A neutral N vacancy in Ba8Fe3N8 in C2/m (N-rich) was studied in ML-r²SCAN, where its formation energy equals 1.63 eV.

Within ML-r²SCAN, a neutral Ba vacancy in BaAgSn3 in I4mm (Ba-rich) is found to have a formation energy of 3.14 eV.